cubic AgSr$_{2}$As in Fm$\bar{3}$m; ML-r2SCAN+rVV10; shear modulus G: 28.2 GPa